ML-r²SCAN+rVV10 with HSE06 band edges gives R-3m RbLuO2(0001) on P41212 SiO2(001) a valence band step from SiO2 to RbLuO2 of 4.8 eV.
ML-r²SCAN+rVV10 with HSE06 band edges gives an InGaZnO4 (11-20)/Ag2GeS3 (100) heterostructure a valence band step from Ag2GeS3 to InGaZnO4 of -1.2 eV.
ML-r²SCAN+rVV10 with HSE06 band edges gives a BaHCl (001)/Mg3P2 (110) heterostructure a valence band step from Mg3P2 to BaHCl of -1.7 eV.
ML-r²SCAN+rVV10 with HSE06 band edges predicts that Pm-3m BaZrO3(110) on Fddd Ag2SeO4(011) has a valence band step from Ag2SeO4 to BaZrO3 of 0.4 eV.
ML-r²SCAN+rVV10 with HSE06 band edges gives P4bm Ba2TiSi2O8(100) on Pnma GeS(100) a valence band step from GeS to Ba2TiSi2O8 of -3.7 eV.
ML-r²SCAN+rVV10 with HSE06 band edges predicts that a CaPdF6 (01-12)/CuInSe2 (110) heterostructure has a valence band step from CuInSe2 to CaPdF6 of -3.4 eV.
ML-r²SCAN+rVV10 with HSE06 band edges gives a Cu2SiSe3 (010)/YScO3 (001) heterostructure a valence band step from YScO3 to Cu2SiSe3 of 2.8 eV.
ML-r²SCAN+rVV10 with HSE06 band edges gives C2/c LuNbO4(010) on P42/mnm MgF2(100) a valence band step from MgF2 to LuNbO4 of 2.6 eV.
ML-r²SCAN+rVV10 with HSE06 band edges gives a Ba2SnO4 (001)/SnWO4 (010) heterostructure a valence band step from SnWO4 to Ba2SnO4 of -0.9 eV.
ML-r²SCAN+rVV10 with HSE06 band edges predicts that a LuPO4 (100)/ZnSe (110) heterostructure has a valence band step from ZnSe to LuPO4 of -3.2 eV.
ML-r²SCAN+rVV10 with HSE06 band edges predicts that a Cu2CdSnS4 (001)/SrSnO3 (010) heterostructure has a valence band step from SrSnO3 to Cu2CdSnS4 of 1.2 eV.
ML-r²SCAN+rVV10 with HSE06 band edges gives a SiC (110) (F-43m)/tetragonal HfO2 (100) heterostructure a valence band step from HfO2 to SiC of 2.7 eV.
ML-r²SCAN+rVV10 with HSE06 band edges gives a Bi2O2S (021)/BeTe (110) heterostructure a valence band step from BeTe to Bi2O2S of -1.3 eV.
ML-r²SCAN+rVV10 with HSE06 band edges predicts that a NaBr (100)/GaAs (100) heterostructure has a valence band step from GaAs to NaBr of -2.9 eV.
ML-r²SCAN+rVV10 with HSE06 band edges predicts that Pmn21 Cu2HgSiSe4(010) on R-3m Tl2O(0001) has a valence band step from Tl2O to Cu2HgSiSe4 of -0.2 eV.
ML-r²SCAN+rVV10 with HSE06 band edges gives a SrN2O6 (100)/La2TiO5 (001) heterostructure a valence band step from La2TiO5 to SrN2O6 of -1.8 eV.
ML-r²SCAN+rVV10 with HSE06 band edges gives a LiI (100)/MgB9N (10-11) heterostructure a valence band step from MgB9N to LiI of -1.3 eV.
ML-r²SCAN+rVV10 with HSE06 band edges predicts that a CaAgAs (10-10)/Sr2Sn (001) heterostructure has a valence band step from Sr2Sn to CaAgAs of 0.1 eV.
ML-r²SCAN+rVV10 with HSE06 band edges gives a hexagonal GaN (10-10)/KBiS2 (10-14) heterostructure a valence band step from KBiS2 to GaN of -0.1 eV.
ML-r²SCAN+rVV10 with HSE06 band edges gives a SrZn2P2 (10-11)/Ag2O (110) heterostructure a valence band step from Ag2O to SrZn2P2 of 0.9 eV.
ML-r²SCAN+rVV10 with HSE06 band edges predicts that a CsBr (110)/CdZnTe2 (100) [zincblende (110)] heterostructure, fit 2 has a valence band step from CdZnTe2 to CsBr of -2.1 eV.
ML-r²SCAN+rVV10 with HSE06 band edges gives an Ag2SeO4 (001)/TlInTe2 (110) heterostructure a valence band step from TlInTe2 to Ag2SeO4 of -1.6 eV.
ML-r²SCAN+rVV10 with HSE06 band edges gives a hexagonal BN (0001)/CdAs2 (100) heterostructure a valence band step from CdAs2 to BN of -2.4 eV.
ML-r²SCAN+rVV10 with HSE06 band edges gives a Li2AgSb (110)/cubic ZnS (110) heterostructure a valence band step from ZnS to Li2AgSb of 2.7 eV.